Surrogate-model predictions

ML-HSE06 gives a Cd–N defect pair (Cd_Ga–N_i) in alpha-GaN a binding energy (positive if they attract) (Fermi level at the valence band's top) of 1.76 eV. ML-estimated HSE06 gives interstitial Fe next to interstitial Li in diamond cubic Si [Fd-3m] a binding energy (positive if they attract) (Fe_i(+1) + Li_i(+1) → Fe_i–Li_i(+2)) of -0.25 eV. ML-HSE06 gives a Br–Re defect pair (Br_O–Re_Be) in bromellite (BeO) a binding energy (positive if they attract) (between neutral defects) of 2.96 eV. estimated HSE06 predicts that a C–F defect pair (C_B–F_N) in zinc-blende BN (remark: shallow levels aren't counted) has a transition level above valence band (0/-1) of 4.54 eV. estimated HSE06 gives a P–Na defect pair (P_Hf–Na_i) in HfZrO4 [No. 7] (ordered mixed crystal) (remark: shallow levels aren't counted) a transition level below conduction band (0/-2) of 0.87 eV. ML-predicted HSE06 predicts that a Cl–La defect pair (Cl_O–La_Ge) in rutile GeO2 has a binding energy (positive if they attract) (Cl_O(+1) + La_Ge(-1) → Cl_O–La_Ge(0)) of 0.75 eV. ML-estimated HSE06 gives Ge on C's site next to a vacancy of Si in 4H-SiC [P63mc] a binding energy (positive if they attract) (Ge_C(0) + v_Si(-2) → Ge_C–v_Si(-2)) of 2.78 eV. surrogate HSE06 predicts that a C–Fe defect pair (C_Al–Fe_Al) in α-Al2O3 [No. 167] (remark: shallow levels aren't counted) has a transition level above valence band (+1/0) of 3.5 eV. ML-HSE06 predicts that S on As's site next to interstitial Cu in zinc-blende GaAs [F-43m] has a binding energy (positive if they attract) (between neutral defects) of 0.66 eV. ML-estimated HSE06 predicts that a Co–O defect pair (Co_i–O_i) in ferroelectric orthorhombic HfO2 (remark: shallow levels aren't counted) has a transition level above valence band (-3/-5) of 6.04 eV. ML-predicted r²SCAN gives V_N-mediated In_N diffusion in rock-salt TiN [No. 225] a migration barrier of 3.78 eV. ML-HSE06 predicts that an In–N defect pair (In_Ga–N_i) in monoclinic Ga2O3 has a binding energy (positive if they attract) (Fermi level at the host's own trapped hole's level) of -0.34 eV. ML-estimated HSE06 gives Mn migration by the vacancy mechanism in C [Fd-3m] (diamond-cubic, on C's site, paired with a vacancy of C, charge +1) a migration barrier of 8.5 eV. surrogate r²SCAN gives V_O-mediated As_O diffusion in rock-salt MgO [No. 225] (1+ charge state) a migration barrier of 3.05 eV. ML-HSE06 predicts that a Sn–N defect pair (Sn_Ga–N_i) in InGaZnO4 [No. 10] (ordered mixed crystal) has a binding energy (positive if they attract) (Sn_Ga(+1) + N_i(0) → Sn_Ga–N_i(+1)) of -0.09 eV. ML-predicted HSE06 predicts that a B–Fe defect pair (B_Zr–Fe_Zr) in monoclinic ZrO2 [No. 14] has a binding energy (positive if they attract) (B_Zr(-1) + Fe_Zr(-1) → B_Zr–Fe_Zr(-2)) of 0.05 eV.